Task: estimate the ML-r2SCAN result for monoclinic ordered V2Te2.5S0.5 (space group #12).
Answer: states at the Fermi level 0.426 per eV per atom

Task: estimate the ML-r2SCAN result for monoclinic HfSnIO2 (space group #12).
Answer: states at the Fermi level 0.101 per eV per atom

Task: estimate the ML-r2SCAN result for Pd3Hf (space group Pmm2).
Answer: states at the Fermi level 0.285 per eV per atom

Q: What does ML-r2SCAN+rVV10 give for rhombohedral Ba2RhPd (space group #160)?
A: The states at the Fermi level is 0.578 per eV per atom.

Q: What does ML-r2SCAN give for tetragonal CoPdInAl (space group #99)?
A: The states at the Fermi level is 0.285 per eV per atom.

Task: estimate the ML-r2SCAN result for Nb3ScOs4 (space group P4/mmm).
Answer: states at the Fermi level 0.611 per eV per atom

Q: What does ML-r2SCAN give for monoclinic Ca2Ag3Sn2 (space group #12)?
A: The states at the Fermi level is 0.304 per eV per atom.

Q: What does ML-r2SCAN give for hexagonal Sc2GeN (space group #194)?
A: The states at the Fermi level is 0.251 per eV per atom.

Task: estimate the ML-r2SCAN result for orthorhombic BaCoSi3 (space group #21).
Answer: states at the Fermi level 0.419 per eV per atom

Q: What does ML-r2SCAN give for Nb3CrCu3NiAs4 (space group P42/mmc)?
A: The states at the Fermi level is 0.341 per eV per atom.

Q: What does ML-r2SCAN give for orthorhombic YbRhGe2 (space group #22)?
A: The states at the Fermi level is 0.84 per eV per atom.

Q: What does ML-r2SCAN give for HfV4Ga6 (space group Cmmm)?
A: The states at the Fermi level is 0.416 per eV per atom.

Q: What does ML-r2SCAN give for Ni2Cu3V (space group Cmmm)?
A: The states at the Fermi level is 0.618 per eV per atom.

Task: estimate the ML-r2SCAN result for BaLaSc2Au4 (space group R-3m).
Answer: states at the Fermi level 0.701 per eV per atom

Q: What does ML-r2SCAN give for orthorhombic Ta6Nb9W4 (space group #74)?
A: The states at the Fermi level is 1.11 per eV per atom.

Q: What does ML-r2SCAN give for hexagonal Sr2BaGe3 (space group #191)?
A: The states at the Fermi level is 0.395 per eV per atom.

Q: What does ML-r2SCAN give for tetragonal Ta4SiB (space group #124)?
A: The states at the Fermi level is 0.358 per eV per atom.

Task: estimate the ML-r2SCAN result for rhombohedral MgSc2InHg (space group #166).
Answer: states at the Fermi level 0.592 per eV per atom

Task: estimate the ML-r2SCAN result for trigonal ordered Sr0.5Ca0.5PdP (space group #164).
Answer: states at the Fermi level 0.517 per eV per atom

Task: estimate the ML-r2SCAN+rVV10 result for Ga3Se (space group Imma).
Answer: states at the Fermi level 0.273 per eV per atom

Q: What does ML-r2SCAN give for Mn2Rh4Zn3 (space group C2/m)?
A: The states at the Fermi level is 0.481 per eV per atom.

Q: What does ML-r2SCAN give for rhombohedral Zr4VCu3 (space group #166)?
A: The states at the Fermi level is 0.76 per eV per atom.

Q: What does ML-r2SCAN give for cubic YPdAgAl (space group #216)?
A: The states at the Fermi level is 0.519 per eV per atom.

Q: What does ML-r2SCAN give for rhombohedral Pd3Zn3Au (space group #148)?
A: The states at the Fermi level is 0.296 per eV per atom.